Compound  Symmetry  Method  Room-temperature resistivity [μΩ cm]
AgAlLaY  P4mm  ML-PBEsol  55
Y4SiTeS2  Pmc21  ML-r2SCAN  41.2
Na2Sb  P4/nmm  ML-PBEsol+SOC  45.5
InPdZn  Cmcm  ML-r2SCAN  11.2